Surrogate-model predictions

surrogate r2SCAN+rVV10 predicts that MoO₂ (100) covered by Re (0001) (remark: this method has passed no lab check, and failed one on pairs that react) has a work of separation of 2.13 J/m².
surrogate r2SCAN+rVV10 gives PtCoO₂ (112̄0) deposited on SiGe (110) (remark: this method failed a lab check: work of separation) a work of separation of 2.23 J/m².
surrogate r2SCAN+rVV10 predicts that NiF₂ (100) deposited on GeF₂ (011) has a work of separation of 0.63 J/m².
surrogate r2SCAN+rVV10 gives Fm-3m Ir2P(111) on P-62m TaN(10-10) a work of separation of 3.8 J/m².
surrogate r2SCAN+rVV10 gives Ru₂B₃ (101̄2) deposited on Yb (111) a work of separation of 3.24 J/m².
surrogate r2SCAN+rVV10 predicts that CuBS₂ (101) deposited on Ca₄As₂O (001) has a work of separation of 1.39 J/m².
surrogate r2SCAN+rVV10 predicts that Hf₂Si (101) deposited on HfS₂ (0001) (remark: this method failed a lab check: work of separation) has a work of separation of 1.26 J/m².
surrogate r2SCAN+rVV10 predicts that NbRu (101) deposited on CaBr₂ (110) (remark: this method failed a lab check: work of separation) has a work of separation of 0.75 J/m².
surrogate r2SCAN+rVV10 predicts that Cmcm ScGe2(010) on Pm-3m TbMg(110) has a work of separation of 2.27 J/m².
surrogate r2SCAN+rVV10 predicts that Sb(0001) on W-ended WC(0001) (tungsten carbide structure) (remark: this method has passed no lab check, and failed one on pairs that react) has a work of separation of 1.91 J/m².
surrogate r2SCAN+rVV10 predicts that Rb₂PtS₂ (001) deposited on Ba₄Sb₂O (001) has a work of separation of 0.53 J/m².
surrogate r2SCAN+rVV10 predicts that LaScO₃ (001) deposited on Cu₃TaSe₄ (110) has a work of separation of 0.93 J/m².
surrogate r2SCAN+rVV10 predicts that C49-type TiSi₂ (001) covered by Ca (111) (remark: this method has passed no lab check, and failed one on pairs that react) has a work of separation of 1.86 J/m².
surrogate r2SCAN+rVV10 predicts that CoSn₂ (100) deposited on ZnO (0001)A (remark: this method failed a lab check: work of separation) has a work of separation of 1.76 J/m².
surrogate r2SCAN+rVV10 gives BaF₂ (110) deposited on CsICl₂ (011̄2) a work of separation of 0.18 J/m².
surrogate r2SCAN+rVV10 gives Ti₃AlC (100) deposited on YbIn (100) a work of separation of 2.4 J/m².